crystal  method  remark  static dielectric constant
amorphous Mg86S9W5 oxide  ML-r2SCAN meta-GGA  a learned potential made the glass  10.4
amorphous B24.5Al16.6Na2.6O42.8N13.5  ML-r2SCAN meta-GGA  a learned potential made the glass  6.10
amorphous Y23.1Al8.1Si4.2Hf3.1O61.5  ML-r2SCAN meta-GGA  a learned potential made the glass  15.0
amorphous C:H (47 at.% C and 53 at.% H, density 2.168 g/cm³)  ML-r2SCAN meta-GGA  a learned potential made the glass  6.12
amorphous La23.3W7.3Zr4.2O65.2  ML-r2SCAN meta-GGA  a learned potential made the glass  22.1
amorphous Si23.2Mg7.9Y5.5Al2.8O48.5N12.1  ML-r2SCAN meta-GGA  a learned potential made the glass  8.5
amorphous Zr14.8Y12.6Bi9.6O63  ML-r2SCAN meta-GGA  a learned potential made the glass  23.1
amorphous Al17.1Si15.6Ca5.3O62  ML-r2SCAN meta-GGA  a learned potential made the glass  6.74